Surrogate-model predictions

surrogate r²SCAN+rVV10 gives Cmcm BaPd(010) on I4/mcm Co2B(110) an ideal work of separation (W_sep) of 2.05 J m⁻².
surrogate r²SCAN+rVV10 gives TiSb₂(112) [I4/mcm] on a MgB₂(0001) [P6/mmm] substrate an ideal work of separation (W_sep) of 3.16 J m⁻².